Learned estimates of DFT results for materials that may not exist (not calculations):

compound & symmetry & system & method & surface formation energy [J m-2] \\
\hline
(0001)-oriented trigonal Nb$_6$RbSe$_8$ surface & P$\bar{3}$ & - & ML-r2SCAN+rVV10 & 0.75 \\
(20$\bar{2}$1)-oriented trigonal Sc$_6$Ca$_2$Se$_9$ surface & P$\bar{3}$1m & - & ML-r2SCAN+rVV10 & 0.71 \\
PtSn3O5 & Pc & (011) surface & ML-r2SCAN+rVV10 & 0.92 \\
(110)-oriented cubic PuPbSe surface & P2$_1$3 & - & ML-r2SCAN & 0.58 \\
AlPO4 & F222 & (103) surface & ML-r2SCAN & 1.12 \\
(110)-oriented tetragonal Be$_3$ZnCd$_4$S$_8$ surface & P$\bar{4}$ & - & ML-r2SCAN & 0.53 \\
Ag5TbMo4O16 & I41/a & (110) surface & ML-r2SCAN & 0.52 \\
(010)-oriented orthorhombic Co$_4$Gd$_4$Na$_3$Se$_9$ surface & Immm & - & ML-r2SCAN & 0.43 \\
(10$\bar{1}$)-oriented monoclinic Zr$_8$O$_3$N surface & P2/m & - & ML-r2SCAN & 1.94 \\
(210)-oriented cubic In$_3$Mn$_2$ surface & P4$_1$32 & - & ML-r2SCAN & 0.74 \\
(021)-oriented monoclinic ZnMnCs$_2$Sb$_2$ surface & Cm & - & ML-r2SCAN+rVV10 & 0.38 \\
(100)-oriented orthorhombic Ti$_3$CP surface & Cmcm & - & ML-r2SCAN & 2.58 \\